Machine-learning estimates, not calculations

Formula; Space group; Case; Theory; Migration barrier [eV]
GaN; P63mc; Ru migration by the interstitial mechanism, wurtzite, charge +1; ML-HSE; 1.59
C54 titanium disilicide; -; migration of the S_{Si}–V_{Si} pair; ML-predicted r²SCAN; 0.96
ZrO2; P21/c; Mg migration by the interstitial mechanism, monoclinic, charge 0; surrogate r²SCAN; 2.22
α-quartz silica; -; migration of the Cd interstitial, q = 0; ML-r²SCAN; 0.14
bixbyite yttrium oxide; -; migration of the Cl interstitial, q = -1; ML-estimated HSE; 1.54
SiC; P63mc; Ta migration by the interstitial mechanism, 4H, charge +1; ML-predicted HSE; 2.38
wurtzite zinc oxide; -; migration of the C_{Zn}–V_{Zn} pair, q = 0; surrogate HSE; 2.68
zinc-blende gallium phosphide; -; migration of the N interstitial, q = +2; ML-predicted r²SCAN; 1.63
α-quartz germanium dioxide; -; migration of the S interstitial, q = -2; estimated r²SCAN; 0.48
diamond-cubic germanium; -; migration of the Fe interstitial, q = +3; ML-predicted r²SCAN; 0.64
ZrSiO4; I41/amd; Al migration by the interstitial mechanism, zircon-type, charge +1; ML-predicted r²SCAN; 1.21
orthorhombic disilicon dinitride oxide; -; migration of the vanadium interstitial, q = +1; ML-HSE; 0.51
zinc-blende cadmium telluride; -; migration of the Re interstitial, q = +1; estimated r²SCAN; 1.02
garnet YAG; -; migration of the Ge interstitial, q = +2; surrogate HSE; 0.9
hexagonal lanthanum oxide; -; migration of the Cu interstitial, q = 0; ML-predicted r²SCAN; 0.48
fluorite-type nickel disilicide; -; migration of the Ag_{Ni}–V_{Ni} pair; ML-estimated r²SCAN; 3.35
θ-alumina; -; migration of the Ag_{Al}–V_{Al} pair, q = -5; surrogate r²SCAN; 2.23
monoclinic hafnium oxide; -; migration of the B_{Hf}–V_{Hf} pair, q = -5; ML-r²SCAN; 2.38
ZnTe; F-43m; Mo migration by the interstitial mechanism, zinc-blende, charge 0; estimated r²SCAN; 0.98
tetragonal tin monoxide; -; migration of the Fe interstitial, q = 0; estimated r²SCAN; 0.7
ordered zinc-blende In0.5Ga0.5As; -; migration of the Ag interstitial, q = +2; ML-estimated r²SCAN; 0.46
zinc-blende gallium antimonide; -; migration of the Hf_{Ga}–V_{Ga} pair, q = +1; ML-r²SCAN; 1.89
bulk 2H-tungsten diselenide; -; migration of the Zr interstitial, q = +2; ML-r²SCAN; 1.72
rock-salt tantalum carbide; -; migration of the Si_{C}–V_{C} pair; surrogate r²SCAN; 3.97